ML-r²SCAN gives a (111) slab of KInAs2O7 in P-1 (from the bulk band edges) an ionisation energy of 7.5 eV.

ML-r2SCAN+rVV10 gives a (100) slab of HfTe2I2 in C2/m (from the bulk band edges) an ionisation energy of 5.4 eV.

ML-HSE gives a (001) slab of CaSrF4 in I4/mcm (from the bulk band edges) an ionisation energy of 9.3 eV.

ML-r²SCAN gives a (101) slab of Ca2MgWO6 in I4/m (from the bulk band edges) an ionisation energy of 4.9 eV.

ML-r²SCAN predicts that a (010) slab of Mn3NbO8 in Cc (from the bulk band edges) has an ionisation energy of 6.5 eV.

ML-r2SCAN+U predicts that the (010) surface of CoNbO4 in C2/m (from the bulk band edges) has an ionisation energy of 6.8 eV.

ML-HSE gives a (100) slab of CaMn4C5O15 in P-1 (from the bulk band edges) an ionisation energy of 6.9 eV.

ML-HSE gives a (201) slab of CaS2 in Pnma (from the bulk band edges) an ionisation energy of 4.8 eV.

ML-r²SCAN predicts that a (100) slab of Ba2YScAg2S6 in P2_1/c (from the bulk band edges) has an ionisation energy of 4.9 eV.

ML-r2SCAN+U predicts that a (0001) slab of NiPtO3 in R-3 (from the bulk band edges) has an ionisation energy of 5.7 eV.

ML-HSE gives a (10-1) slab of Ra2CaUO6 in P2_1/c (from the bulk band edges) an ionisation energy of 6.3 eV.

ML-HSE gives a (10-14) slab of La2NiMnO6 in R-3 (from the bulk band edges) an ionisation energy of 6.6 eV.

ML-r2SCAN+rVV10 gives a (10-1) slab of SbAsSe3 in P2_1/m (from the bulk band edges) an ionisation energy of 5.1 eV.

ML-HSE gives a (1-11) slab of C8H7KO2S in P1 (from the bulk band edges) an ionisation energy of 5.6 eV.

ML-HSE gives the (112) surface of LuTaO4 in I41/a (from the bulk band edges) an ionisation energy of 8.7 eV.

ML-HSE gives the (102) surface of Ba2Si3O8 in P21 (from the bulk band edges) an ionisation energy of 6.0 eV.

ML-r2SCAN+rVV10 gives the (01-11) surface of Mg3Sb2 in P-3m1 (from the bulk band edges) an ionisation energy of 4.1 eV.

ML-r²SCAN gives a (001) slab of GdRuO3 in Pnma (from the bulk band edges) an ionisation energy of 4.3 eV.

ML-HSE gives a (01-15) slab of SrB2S4 in R-3 (from the bulk band edges) an ionisation energy of 7.2 eV.

ML-HSE gives the (10-1) surface of Ba2CaCrO6 in P21/c (from the bulk band edges) an ionisation energy of 6.4 eV.

ML-r²SCAN predicts that the (10-1) surface of Rb3KTiO4 in P21/c (from the bulk band edges) has an ionisation energy of 3.4 eV.

ML-r2SCAN+U predicts that a (001) slab of GdB2O4Cl in P-1 (from the bulk band edges) has an ionisation energy of 8.3 eV.

ML-r2SCAN+rVV10 predicts that a (010) slab of Ba2SiS4 in Pnma (from the bulk band edges) has an ionisation energy of 5.9 eV.

ML-r2SCAN+U gives the (010) surface of LuFe2O4 in Pm (from the bulk band edges) an ionisation energy of 4.4 eV.